Formula & Symmetry & Case & Theory & Result \\
\hline
KNaSiO$_3$ & C2/c, No. 15 & T = 300 K & ML-DFT-r2SCAN & k$_L$ (no isotope scattering) 2.88 W/(m K) \\
La$_3$CdGaS$_7$ & P6$_3$, No. 173 & T = 300 K & ML-DFT-r2SCAN & k$_L$ (no isotope scattering) 1.57 W/(m K) \\
Sr$_3$Ge$_2$B$_6$O$_{16}$ & P-1, No. 2 & T = 300 K & ML-DFT-r2SCAN & k$_L$ (no isotope scattering) 3.6 W/(m K) \\
BaCa2Zr2W2N8 & P21 & - & ML-DFT-r2SCAN & mean κ$_{lat}$ at 300 K with no phonon–isotope scattering (r2SCAN phonon BTE) 2.30 W/(m K) \\
Cd$_3$V$_2$O$_8$ & R-3m, No. 166 & temperature: 300 & ML-DFT-r2SCAN & mean κ$_{lat}$ at 300 K with no phonon–isotope scattering (r2SCAN phonon BTE) 1.84 W/(m K) \\
Zr$_{15}$VO$_{32}$ & P1, No. 1 & T = 300 K & ML-DFT-r2SCAN & k$_L$ (no isotope scattering) 5.7 W/(m K) \\
Rb2NiC2 & R-3c & at 300 K & ML-DFT-r2SCAN & k$_L$ (no isotope scattering) 4.8 W/(m K) \\
Th2Cd4Se5SO2 & I-42m & - & ML-r²SCAN+rVV10 & mean κ$_{lat}$ at 300 K with no phonon–isotope scattering (r2SCAN phonon BTE) 2.16 W/(m K) \\
Na$_2$Ca$_{12}$Zr$_2$S$_{17}$ & Ama2, No. 40 & T = 300 K & ML-r²SCAN+rVV10 & k$_L$ (no isotope scattering) 3.3 W/(m K) \\
AuSbO4 & R32 & temperature: 300 & ML-DFT-r2SCAN & mean κ$_{lat}$ at 300 K with no phonon–isotope scattering (r2SCAN phonon BTE) 14.6 W/(m K) \\
MgS2O7 & Cmc21 & at 300 K & ML-DFT-r2SCAN & k$_L$ (no isotope scattering) 1.87 W/(m K) \\
VGaO$_4$ & I4$_1$/a, No. 88 & T = 300 K & ML-DFT-r2SCAN & k$_L$ (no isotope scattering) 4.5 W/(m K) \\
LiLa(CN$_2$)$_2$ & P2$_1$/m, No. 11 & T = 300 K & ML-DFT-r2SCAN & k$_L$ (no isotope scattering) 4.1 W/(m K) \\
Li3CuS2 & Ibam & at 300 K & ML-DFT-r2SCAN & k$_L$ (no isotope scattering) 3.5 W/(m K) \\
Ag3TaSe2O2 & Cmm2 & at 300 K & ML-r²SCAN+rVV10 & k$_L$ (no isotope scattering) 0.76 W/(m K) \\
BaSrCa6Pu4Zr4O24 & P-1 & - & ML-DFT-r2SCAN & mean κ$_{lat}$ at 300 K with no phonon–isotope scattering (r2SCAN phonon BTE) 2.15 W/(m K) \\